Output of a DFT surrogate (not first-principles results).

compound  space group  system  theory  remark  E(0/+) - E$_{VBM}$ [eV]
triclinic Ra$_{6}$Zr$_{3}$ZnPd$_{3}$O$_{19}$  P$\bar{1}$  vacant O site  ML-DD-RSH-CAM  further charges may be stable  2.43
monoclinic Mg$_{2}$TaN$_{3}$  C2/m  Tm incorporated on the Mg sublattice  ML-r2SCAN with HSE06 band edges  further charges may be stable; 4f levels left out  2.09
tetragonal AgCoHgGeS$_{4}$  I$\bar{4}$  vanadium incorporated on the Co sublattice  ML-r2SCAN with HSE06 band edges  further charges may be stable  1.33
Ga3AlP4  P-43m  Ge on Al's site  ML-r2SCAN with HSE06 band edges  further charges may be stable  2.17
monoclinic CaMgSi$_{2}$O$_{6}$  C2/c  Sc incorporated on the Mg sublattice  ML-DFT-HSE06  further charges may be stable  5.99
monoclinic Au$_{2}$TiS$_{3}$  C2/m  Ti self-interstitial  ML-r2SCAN with HSE06 band edges  further charges may be stable  0.82
monoclinic Y$_{2}$Mo$_{4}$O$_{15}$  P2$_{1}$/c  N incorporated on the O sublattice  ML-r2SCAN with HSE06 band edges  further charges may be stable  1.85
cubic ordered CdTe$_{0.75}$Se$_{0.25}$  P$\bar{4}$3m  Y incorporated on the Cd sublattice  ML-r2SCAN+rVV10 with HSE06 band edges  further charges may be stable  1.42